Values estimated by a neural network for known or invented materials (not calculations).

[ML-r²SCAN+rVV10] Ag2GaScTe4 in I-4, Sc and Ga on each other's sites, charge: 0: site-exchange energy for two neighboring atoms = 0.89 eV
[ML-r²SCAN+rVV10] Mg4Mn2Al3Ag3S12 in Cmmm: hole mass = 2.18 m0
[ML-r²SCAN+rVV10] tetragonal Sr4As2O(001) on top of tetragonal PbTiO3(100) (remark: this method failed a lab check): ideal work of separation (W_sep) = 1.42 J m⁻²
[ML-r²SCAN+rVV10] C16H10AuN6NaS6 in P21/c: me* = 5.6 m0